Estimated by a model fitted to DFT

bulk 2H-MoS2, Cu on Mo's site next to F on S's site / ML-HSE06 / binding energy (attraction positive) for Cu_Mo(-1) + F_S(+1) → Cu_Mo–F_S(0): 1.45 eV
4H-SiC (P63mc), Lu in place of one C atom paired with P in place of one C atom / ML-predicted HSE06 / binding energy for Lu_C(+1) + P_C(+1) → Lu_C–P_C(+2): -0.02 eV
polar orthorhombic HfO2, complex of a single Ag atom replacing Hf and S on the O sublattice at nearest-neighbour separation / ML-estimated HSE06 / E_B (neutral): 3.99 eV
silicon, Cr_i-Si_i complex / ML-predicted HSE06 / binding energy of the complex formed via Cr_i(+1) + Si_i(-1) → Cr_i–Si_i(0): 2.24 eV
zinc-blende GaAs (F-43m), 1NN complex of Mo at a site normally held by Ga with C occupying one As site / estimated HSE06 / binding energy for C_As(-1) + Mo_Ga(+1) → C_As–Mo_Ga(0): 0.45 eV
wurtzite GaN, Mn_Ga-O_i pair / ML-HSE06 / binding energy for all-neutral constituents: 0.94 eV
β-Ga2O3 (C2/m), complex of fluorine substituting for oxygen and a molybdenum atom occupying a gallium site / ML-estimated HSE06 / complex binding energy, F_O(+1) + Mo_Ga(0) → F_O–Mo_Ga(+1): 0.07 eV
wurtzite AlN (P63mc), La_Al-Sn_Al pair / ML-estimated HSE06 / defect-pair binding energy for La_Al(0) + Sn_Al(+1) → La_Al–Sn_Al(+1): 0.05 eV
bixbyite In2O3, Mn_In substitutional defect in the first coordination shell of one Fe atom in an interstitial position / ML-HSE06 / binding energy associated with Mn_In(+1) + Fe_i(+2) → Mn_In–Fe_i(+3): -0.13 eV
zinc-blende SiGe (F-43m), Ni at an interstitial site directly beside a single Ni interstitial, an ordered alloy / surrogate HSE06 / neutral binding energy: 0.22 eV
α-Al2O3, interstitial Li beside Li replacing an Al atom / ML-predicted HSE06 / energy gain upon Li_Al(0) + Li_i(+1) → Li_Al–Li_i(+1): 0.79 eV
diamond, nearest-neighbor pair of a Ti atom occupying a C site and Sn in place of one C atom / ML-estimated HSE06 / neutral-state association energy: -1.03 eV
low quartz (SiO2), complex of Sr at a site normally held by Si and S at a site normally held by O at nearest-neighbour separation / estimated HSE06 / binding energy (attraction positive) for S_O(0) + Sr_Si(0) → S_O–Sr_Si(0): 3.63 eV
Ge-I, B_Ge substitution paired with an extra, interstitial Cr atom / estimated HSE06 / binding energy at E_F = the valence band's top: 0.63 eV
zircon, ZrSiO4, substitutional Br on the O sublattice next to a Be interstitial / ML-HSE06 / complex binding energy with E_F at mid-gap: -0.58 eV
cubic GaP, Be_Ga-Re_Ga complex / ML-estimated HSE06 / fixed-charge binding energy (q = -2): -0.3 eV
HfZrO4 (Pc), 1NN complex of the B-on-Hf substitution with Ti substituting for Hf, an ordered alloy / ML-estimated HSE06 / energy released by the reaction B_Hf(-1) + Ti_Hf(0) → B_Hf–Ti_Hf(-1): 0.36 eV
bixbyite Sc2O3, Ga occupying one Sc site next to the Ga-on-Sc substitution / ML-predicted HSE06 / binding energy (positive if they attract) (Ga_Sc(-2) + Ga_Sc(0) → Ga_Sc–Ga_Sc(-2)): 0.28 eV
sinoite (Si2N2O), C on the N sublattice with substitutional Nb on the Si site as its nearest neighbour / surrogate HSE06 / energy lowering upon pairing, C_N(-1) + Nb_Si(+1) → C_N–Nb_Si(0): 1.43 eV
zinc-blende CdTe (F-43m), La on the Cd site next to substitutional P on the Cd sublattice / estimated HSE06 / binding energy of the neutral pair: 0.87 eV
HfSiO4 (I41/amd), complex of Cu at a site normally held by Hf and the Y-on-Hf substitution at nearest-neighbour separation / surrogate HSE06 / charge-conserving binding energy for Cu_Hf(-3) + Y_Hf(-1) → Cu_Hf–Y_Hf(-4): -0.77 eV
zinc-blende InP (F-43m), O_P substitutional defect and an empty In lattice site side by side / surrogate HSE06 / binding energy at E_F = the conduction band's bottom: 1.75 eV
rhombohedral perovskite LaAlO3, P_La substitutional defect with Se substituting for O as its nearest neighbour / ML-estimated HSE06 / energy released by the reaction P_La(+2) + Se_O(0) → P_La–Se_O(+2): 1.16 eV
monoclinic ZrO2, substitutional Sc on the Zr site and an extra Co atom between lattice sites side by side / surrogate HSE06 / reaction energy gain for Sc_Zr(-1) + Co_i(+1) → Sc_Zr–Co_i(0): 0.45 eV
fluorite CeO2, Fe replacing a Ce atom next to a Sc atom occupying a Ce site / ML-predicted HSE06 / energy released by the reaction Fe_Ce(-1) + Sc_Ce(-1) → Fe_Ce–Sc_Ce(-2): 0.14 eV
cubic BN, one Se atom in place of a host N atom as a nearest neighbour of one W atom in place of a host B atom / estimated HSE06 / binding energy (positive if they attract) (Se_N(+1) + W_B(0) → Se_N–W_B(+1)): 0.88 eV
hexagonal La2O3 (P-3m1), C_O-Ti_La complex / ML-HSE06 / binding energy (positive if they attract) (C_O(+6) + Ti_La(+1) → C_O–Ti_La(+7)): 0.52 eV
wurtzite ZnO, Cu on Zn's site next to Cu on Zn's site / ML-HSE06 / binding energy (positive if they attract) (Cu_Zn(0) + Cu_Zn(0) → Cu_Zn–Cu_Zn(0)): 0.19 eV